Property summary for UH10P2O7: ML-estimated volume per atom, 10.6 Å³.
Typical ML-estimated volume per atom of Na0.8K0.2U2B10O24: 13.4 Å³